Surrogate-model predictions

monoclinic ordered Hf0.5Zr0.5O2 [Pc], sulfur-on-oxygen substitution neighboring an arsenic-on-zirconium substitution, ordered mixed crystal
functional: estimated HSE
pairing energy for EF = Ev + Eg/2 (positive if bound): 1.39 eV

4H-SiC [P63mc], tellurium-on-silicon substitution neighboring antisite carbon on the silicon sublattice
functional: estimated HSE
pairing energy for n-type limit, EF = Ec (positive if bound): 0.68 eV

orthorhombic HfO2 [Pca21], iron hopping between interstitial positions, polar orthorhombic, q = 0
functional: estimated r²SCAN
migration barrier: 1.49 eV

TiN [Fm-3m], Ag migration by the vacancy mechanism, rock-salt, on N's site, paired with a vacancy of N
functional: ML-estimated r²SCAN
migration barrier: 3.67 eV